Ho$_2$Ni$_4$AlGe$_3$ in P$\bar{4}$m2, no. 115 by ML-r²SCAN => spectral width of the indefinite-permittivity range 0.000 eV
Y$_2$GaBi$_3$Pd$_3$Rh in P$\bar{4}$m2, no. 115 by ML-r²SCAN => spectral width of the indefinite-permittivity range 0.000 eV
Hf$_2$Zr$_3$Fe in R$\bar{3}$m, no. 166 by ML-r²SCAN => spectral width of the indefinite-permittivity range 0.000 eV
Ba6BiSbAu16 in Pmn21 by ML-r²SCAN => spectral width of the indefinite-permittivity range 0.000 eV
MnSnP in Fmmm, no. 69 by ML-r²SCAN => spectral width of the indefinite-permittivity range 0.000 eV
GdAgPb in P63mc by ML-r²SCAN => spectral width of the indefinite-permittivity range 0.000 eV
Cd4Ba in I4/mmm by ML-r²SCAN => spectral width of the indefinite-permittivity range 0.000 eV
PdSiTa$_4$ in C2/m, no. 12 by ML-r2SCAN+rVV10 => spectral width of the indefinite-permittivity range 0.000 eV
Ca$_2$Mn$_8$As in Amm2, no. 38 by ML-r²SCAN => spectral width of the indefinite-permittivity range 0.000 eV
ThGa$_2$Sn$_2$ in Cmcm, no. 63 by ML-r²SCAN => spectral width of the indefinite-permittivity range 0.000 eV
Y$_2$SnGa$_6$ in P6/mmm, no. 191 by ML-r²SCAN => spectral width of the indefinite-permittivity range 0.000 eV
LaNi$_2$Fe$_5$ in Immm, no. 71 by ML-r²SCAN => spectral width of the indefinite-permittivity range 0.000 eV
Nb$_4$InN in P2/m, no. 10 by ML-r²SCAN => spectral width of the indefinite-permittivity range 0.000 eV
CaSi$_2$Bi in I$\bar{4}$2d, no. 122 by ML-r2SCAN+rVV10 => spectral width of the indefinite-permittivity range 0.001 eV
Pd$_3$BBi in P$\bar{3}$m1, no. 164 by ML-r²SCAN => spectral width of the indefinite-permittivity range 0.000 eV
Sr2Pt7Au12 in Pmmn by ML-r²SCAN => spectral width of the indefinite-permittivity range 0.000 eV